| Crystal | Space group | Theory | Average electron effective mass [m_0] |
|---|---|---|---|
| monoclinic ZrAgCa2O6 | C2/m, #12 | ML-DFT-r2SCAN | 2.3 |
| cubic Ta2TiO7 | Pa-3, #205 | ML-DFT-r2SCAN | 0.9 |
| monoclinic AlGaMg2O5 | Cc, #9 | ML-DFT-r2SCAN | 0.4 |
| SrZnTi2O6 | C2/c | ML-DFT-r2SCAN | 4 |
| trigonal GaAgBaCl6 | P312, #149 | ML-DFT-r2SCAN | 0.6 |
| trigonal Ru4Sr5O15 | P-3c1, #165 | ML-DFT-r2SCAN | 6 |
| Cs2ZrAg2Po4 | C222 | ML-r2SCAN+rVV10 | 0.6 |
| monoclinic Zn3P2TeO10 | P21/c, #14 | ML-DFT-r2SCAN | 2.7 |
| cubic Cu3Y3La3P8H3 | I-43d, #220 | ML-r2SCAN, without spin-orbit coupling, over all directions | 0.4 |
| monoclinic C8H6Cl3PrO | Pc, #7 | ML-r2SCAN+rVV10 | 5 |
| triclinic Zn4Ti4Hf8O33 | P1, #1 | ML-r2SCAN+U | 11 |
| monoclinic H9C11ClO2F | C2/m, #12 | ML-r2SCAN+rVV10 | 5 |
| monoclinic VSnMgF6 | C2/c, #15 | ML-r2SCAN+U+rVV10 | 1.0 |
| monoclinic Al5Cu3As2Se6 | P2/m, #10 | ML-r2SCAN+rVV10 | 0.3 |
| monoclinic Ho3O7As | C2/m, #12 | ML-DFT-r2SCAN | 0.5 |
| monoclinic barium selenite | P21/c, #14 | ML-r2SCAN+rVV10 | 2.0 |